Estimated by a model fitted to DFT

When the cubic Yb(100)/cubic Mo$_3$Si(100) interface is calculated with ML-r²SCAN+rVV10, the work of separation is 2.58 J/m².
When Cmce KO(111) on P63/mmc BaAgSb(0001) is calculated with ML-r²SCAN+rVV10, the work of separation is 0.93 J/m².